These calculated values have been blurred a little, so none is exact

wurtzite ZnO, Na on the Zn sublattice directly beside interstitial H by approximate HSE06 (remark: a level of Na_Zn may be missing) => binding energy in the neutral charge state 3.45 eV
rutile (TiO2), Nb on Ti's site by approximate HSE06 (remark: sensitive to the host's soft mode) => ε(+1/0) − E_V 2.68 eV
4H-SiC (space group P63mc), Ge on Si's site next to Ge on Si's site by approximate HSE06 => binding energy (positive if they attract) (Ge_Si(0) + Ge_Si(0) → Ge_Si–Ge_Si(0)) -0.05 eV
β-Ga2O3, Si occupying one Ga site in the first coordination shell of Fe occupying one Ga site by approximate HSE06 => transition level below conduction band (+1/0) 0.71 eV
wurtzite GaN, Mn_Ga-Si_Ga pair by approximate HSE06 => reaction energy gain for Mn_Ga(0) + Si_Ga(+1) → Mn_Ga–Si_Ga(+1) -0.11 eV
monoclinic HfO2, Nb-on-Hf substitution next to the F_O substitutional defect by approximate HSE06 (remark: some electrons of F_O–Nb_Hf(-3) may be the host's own) => association energy for F_O(-1) + Nb_Hf(-1) + e⁻ → F_O–Nb_Hf(-3) 0.5 eV
fluorite CaF2, vacancy on the Ca site beside a vacant Ca site by approximate HSE06 (remark: the host may rearrange around v_Ca–v_Ca(0); the host may rearrange around v_Ca–v_Ca(-1)) => ε(0/-1) above the valence band maximum 2.02 eV
α-Al2O3, Mg_Al substitutional defect and substitutional La on the Al site on neighbouring sites by approximate HSE06 (remark: the host may rearrange around La_Al–Mg_Al(+1)) => +2/+1 ionization level above the VBM 0.51 eV
hafnon, HfSiO4, H in interstitial configuration, q = +1 by approximate r2SCAN => migration barrier (along [0 0 1]) 0.37 eV
diamond cubic Si (space group Fd-3m), one O atom in an interstitial position with the As_Si substitutional defect as its nearest neighbour by approximate HSE06 => E_B (neutral) 0.01 eV
monoclinic ZrO2, substitutional Ge on the Zr site paired with the Sr_Zr substitutional defect at nearest-neighbour distance by approximate HSE06 (remark: the host may rearrange around Ge_Zr–Sr_Zr(+1); a lower state of Ge_Zr–Sr_Zr(+1) may be missing; the host may rearrange around Ge_Zr–Sr_Zr(0)) => E(+1/0) − E_VBM 0.69 eV
wurtzite AlN (space group P63mc), complex of silicon at an aluminum site and zinc replacing an aluminum atom by approximate HSE06 => charge-neutral pair binding energy 5.47 eV
bulk 2H-MoS2, chlorine on the sulfur site paired with substitutional chlorine on the sulfur sublattice by approximate HSE06 => binding energy (positive if they attract) (Cl_S(0) + Cl_S(+1) → Cl_S–Cl_S(+1)) 0.08 eV
zinc-blende ZnSe, vacancy left by a missing Zn atom as a nearest neighbour of N occupying one Se site by approximate HSE06 (remark: the host may rearrange around N_Se–v_Zn(+1); N_Se–v_Zn can rearrange into a lower defect) => +1/-2 transition level relative to the CBM (downward) 2.24 eV
GaP, He in interstitial configuration in charge state 0, zinc-blende by approximate r2SCAN => migration barrier (in all three dimensions) 0.78 eV
zinc-blende GaAs, S atom occupying an As site next to Se at an As site by approximate HSE06 => stabilization energy of the pair in S_As(+1) + Se_As(+1) → S_As–Se_As(+2) -0.61 eV
bcc W, He on interstitial sites by approximate r2SCAN => energy barrier for diffusion (excluding formation) (in all three dimensions) 0.26 eV
ZnTe (space group F-43m), complex of H at an interstitial site and N at a site normally held by Te at nearest-neighbour separation by approximate HSE06 => binding energy of the complex formed via N_Te(-1) + H_i(+1) → N_Te–H_i(0) 2.26 eV
low quartz (SiO2), complex of F substituting for O and the Mg-on-Si substitution at nearest-neighbour separation by approximate HSE06 (remark: the host may rearrange around F_O–Mg_Si(+2); the host may rearrange around Mg_Si(+1); a lower state of Mg_Si(+1) may be missing) => fixed-charge binding energy for F_O(+1) + Mg_Si(+1) → F_O–Mg_Si(+2) 1.56 eV
Ir (space group Fm-3m), Ti_Ir–V_Ir complex, fcc by approximate r2SCAN => migration barrier (in all three dimensions) 2.11 eV
crystalline InGaZnO4, with Ga and Zn ordered in rows, Zn_Ga-V_Ga complex by approximate HSE06 (remark: Zn_Ga–v_Ga(-4) may not be converged; v_Ga can rearrange into a lower defect) => binding energy of the pair in charge state -4 -1.27 eV
bixbyite Sc2O3, single Al atom replacing Sc directly beside N occupying one O site by approximate HSE06 => complex binding energy, Al_Sc(0) + N_O(+4) → Al_Sc–N_O(+4) 0.97 eV
Hf0.5Zr0.5O2 in hafnia's polar orthorhombic form, with Hf and Zr in alternate (001) planes, C on O's site next to W on Hf's site by approximate HSE06 (remark: some electrons of C_O–W_Hf(-4) may be the host's own) => reaction energy gain for C_O(-2) + W_Hf(-2) → C_O–W_Hf(-4) 0.54 eV
TiN (space group Fm-3m), vacancy-mediated Mo diffusion, rock-salt, on Ti's site, paired with a vacancy of Ti by approximate r2SCAN (remark: The test that the top is a first-order saddle didn't settle) => migration enthalpy (in all three dimensions) 4.08 eV